According to ML-HSE06 on a learned potential's paths, silver diffusion via vacancies in AgAlSe2 (P-4m2) (ion charge: 1, path: the easiest) has a migration barrier of 0.31 eV.